Predictions of a model fitted to DFT for known or invented materials (not simulated directly):

Compound & Space group & Case & Theory & Remark & E(0/-1) - E_VBM [eV] \\
\hline
cubic zirconium(IV) nitride (Zr3N4) & I-43d & nitrogen self-interstitial & ML-DD-RSH-CAM & further charges may be stable & 0.69 \\
rhombohedral zinc carbonate (ZnCO3) & R-3c & nitrogen incorporated on the oxygen sublattice & ML-HSE & further charges may be stable & 2.41 \\
tetragonal ZnCdGe2P4 & I-4 & aluminum incorporated on the germanium sublattice & ML-HSE & further charges may be stable & 0.03 \\
monoclinic SrGe7N10 & Pc & oxygen incorporated on the nitrogen sublattice & ML-HSE & further charges may be stable & 3.02 \\
hexagonal NbCsSe2 & P63/mmc & nitrogen incorporated on the selenium sublattice & ML-HSE & further charges may be stable & 0.41 \\
monoclinic Al2Sr3S6 & C2/m & sulfur vacancy & ML-DD-RSH-CAM & further charges may be stable & 4.22 \\
triclinic AlGa3O6 & P-1 & nitrogen incorporated on the oxygen sublattice & ML-r²SCAN with HSE06 band edges & further charges may be stable & 2.25 \\
hexagonal AsCuO2 & P63/mmc & oxygen self-interstitial & ML-r²SCAN with HSE06 band edges & further charges may be stable & 0.97 \\
monoclinic scandium vanadate (ScVO4) & C2/m & oxygen vacancy & ML-DD-RSH-CAM & further charges may be stable & 4.82 \\
hexagonal gallium antimonide (GaSb) & P63mc & niobium incorporated on the gallium sublattice & ML-r²SCAN+rVV10 with HSE06 band edges & further charges may be stable & 0.55 \\
Ga2S3 & Cc & Ca on Ga's site & ML-HSE & further charges may be stable & 0.70 \\
Zn2TeS & P-4m2 & S on Zn's site & ML-r²SCAN with HSE06 band edges & further charges may be stable & 1.07 \\
trigonal ZnMgS2 & P3m1 & lithium incorporated on the zinc sublattice & ML-DD-RSH-CAM & further charges may be stable & 1.03 \\
tetragonal ZnCs2Te2 & P42/mcm & strontium incorporated on the tellurium sublattice & ML-r²SCAN+rVV10 with HSE06 band edges & further charges may be stable & 2.17 \\
rhombohedral Ga2BaB2O7 & R32 & oxygen vacancy & ML-HSE & further charges may be stable & 5.54 \\
trigonal SnMg3P2Se2 & P3m1 & magnesium vacancy & ML-r²SCAN with HSE06 band edges & further charges may be stable & 0.65 \\
Cd2SnGeAs4 & I-4 & As vacancy & ML-DD-RSH-CAM & further charges may be stable & 0.37 \\
triclinic Te2AsSO9 & P-1 & arsenic-on-tellurium antisite & ML-r²SCAN with HSE06 band edges & further charges may be stable & 1.61 \\
monoclinic hafnium titanate (HfTiO4) & P2/c & hydrogen interstitial defect & ML-HSE & further charges may be stable & 4.44 \\
monoclinic InBeSiN3 & Cc & beryllium-on-indium antisite & ML-HSE & further charges may be stable & 0.48 \\
triclinic AgP15 & P-1 & silicon incorporated on the phosphorus sublattice & ML-DD-RSH-CAM & further charges may be stable & 0.68 \\
cubic Zn4P6ON12 & I-43m & carbon incorporated on the oxygen sublattice & ML-HSE & further charges may be stable & 1.75 \\
rock salt lutetium nitride & - & magnesium incorporated on the lutetium sublattice & ML-r²SCAN with HSE06 band edges & further charges may be stable & 0.00 \\
rhombohedral GdCsSe2 & R-3m & arsenic incorporated on the selenium sublattice & ML-HSE & further charges may be stable & 1.06 \\
tetragonal barium tungstate (BaWO4) & I41/a & barium-on-tungsten antisite & ML-DD-RSH-CAM & further charges may be stable & 3.76 \\
triclinic GaSe2 & P1 & arsenic incorporated on the selenium sublattice & ML-r²SCAN+rVV10 with HSE06 band edges & further charges may be stable & 0.71 \\
cubic Zn7CdSe8 & F-43m & nickel incorporated on the zinc sublattice & ML-r²SCAN with HSE06 band edges & further charges may be stable & 1.83 \\
orthorhombic VLi3O3S & Pmma & oxygen self-interstitial & ML-r²SCAN with HSE06 band edges & further charges may be stable & 2.70 \\
monoclinic AgCaSbTe3 & P21/m & sodium incorporated on the calcium sublattice & ML-DD-RSH-CAM & further charges may be stable & 0.00 \\
triclinic C22H24N2O8 & P-1 & nitrogen vacancy & ML-r²SCAN+rVV10 with HSE06 band edges & further charges may be stable & 2.68 \\
tetragonal ZnCdTe2 & I-42d & lithium incorporated on the zinc sublattice & ML-r²SCAN+rVV10 with HSE06 band edges & further charges may be stable & 0.03 \\
orthorhombic HfZnN2 & Pna21 & zinc vacancy & ML-r²SCAN+rVV10 with HSE06 band edges & further charges may be stable & 0.87 \\